Surrogate-model predictions

Formula	Space group	Case	Theory	Remark	Result
o-HfO2	Pca21, No. 29	Cu-for-Hf substitution complexed with an Y-for-Hf substitution	surrogate HSE06 hybrid DFT	shallow levels aren't counted	transition level above valence band (0/-1) 0.97 eV
ordered Hf0.5Zr0.5O2	Pc, No. 7	Ag-for-Hf substitution complexed with a Li-for-Hf substitution, ordered alloy structure	surrogate HSE06 hybrid DFT	shallow levels aren't counted	transition level above valence band (-1/-2) 1.29 eV
bixbyite In2O3	Ia-3	Ge on In's site next to P on O's site	surrogate HSE06 hybrid DFT	shallow levels aren't counted	transition level above valence band (+6/+4) 0.95 eV
diamond cubic Si	Fd-3m	Zn on Si's site next to interstitial Na	estimated HSE06 hybrid DFT	shallow levels aren't counted	transition level above valence band (0/-1) 0.26 eV
BN	F-43m	Zn on B's site next to interstitial K	ML-estimated HSE06 hybrid DFT	shallow levels aren't counted	transition level above valence band (+1/0) 0.36 eV
α-SnO	P4/nmm	Sn on O's site next to interstitial Co	surrogate HSE06 hybrid DFT	shallow levels aren't counted	transition level above valence band (+2/+1) 0.34 eV
monoclinic ZrO2	-	B-for-Zr substitution complexed with an In-for-Zr substitution	ML-predicted HSE06 hybrid DFT	shallow levels aren't counted	transition level above valence band (+1/0) 0.72 eV
zinc-blende GaAs	F-43m, No. 216	Be-for-Ga substitution complexed with a F-for-As substitution	ML-estimated HSE06 hybrid DFT	shallow levels aren't counted	transition level above valence band (+1/-1) 0.99 eV
cubic diamond (C)	-	Li interstitial complexed with the Mn interstitial	surrogate HSE06 hybrid DFT	shallow levels aren't counted	transition level above valence band (+3/+2) 0.67 eV
alpha-quartz SiO2	P3221	Cu on Si's site next to Mg on Si's site	ML-estimated HSE06 hybrid DFT	shallow levels aren't counted	transition level above valence band (-1/-2) 3.62 eV
zircon (ZrSiO4)	-	Al-for-Zr substitution complexed with a C-for-Si substitution	estimated HSE06 hybrid DFT	shallow levels aren't counted	transition level above valence band (0/-1) 1.52 eV
rutile TiO2	P42/mnm	Mg on Ti's site next to interstitial Mn	ML-predicted HSE06 hybrid DFT	shallow levels aren't counted	transition level above valence band (+2/+1) 1.35 eV
wurtzite ZnO	P63mc	Ge on Zn's site next to Te on O's site	ML-predicted HSE06 hybrid DFT	shallow levels aren't counted	transition level above valence band (+2/+1) 2.28 eV
α-Al2O3	R-3c	Mg on Al's site next to interstitial Li	ML-estimated HSE06 hybrid DFT	shallow levels aren't counted	transition level above valence band (+2/+1) 0.06 eV
wurtzite BeO	-	P-for-O substitution complexed with the N interstitial	ML-HSE06 hybrid DFT	shallow levels aren't counted	transition level above valence band (+1/0) 3.09 eV
rhombohedral LaAlO3	-	Mo-for-La substitution complexed with a Se-for-O substitution	estimated HSE06 hybrid DFT	shallow levels aren't counted	transition level above valence band (-1/-2) 4.9 eV